Estimates, from a fitted model

Columns: ML-estimated average volume per atom [Å³]; ML-estimated thermal conductivity [W/m·K]
Ba2SrCdSb2O is 29.8 0.8
CeRu2H10 is 8.28 3.4
Cs6Sm9Sn3O5 is 30.6 0.8
WAs2H16N2O13 is 9.63 1.1
SrCaGa4 is 23.5 20
HPbZr2SN3 is 15.07 3.4
K3V2LiO6F2 is 15.60 1.5
La7S6Cl9 is 25.1 1.5
AsH8N2Cl5O is 14.23 0.9
SrFeN2 (Cmce) is 14.34 7.5
GdCsGeSe4 is 31.0 0.79
YbVO2.91Se0.09 is 11.26 4.4
Sr4MgSi2N6 is 15.31 2.0
Ca6Dy7O16 is 14.50 2.1
Sr4GaGeN5 is 16.62 2.0
KDyZnSe3 is 27.2 1.3